Crystal	Symmetry	Theory	Electrical resistivity at 300 K [uOhm cm]
Y3Ga3AlGe2	P-62m	ML-r²SCAN	53
LiMgPtGe	F-43m	ML-PBEsol	12.3
HfTi4N5	C2/m	ML-r²SCAN	28.7
thorium monophosphide (ThP)	Fm-3m	ML-PBEsol + SOC	12.4
Fe6CoAl	P4/mmm	ML-r²SCAN	10.3
C5Rh3	P4/mmm	ML-PBEsol	13.3
La3Ir2O	Pmn2_1	ML-r²SCAN	83
ScCuSb2	P4/nmm	ML-r²SCAN	23.5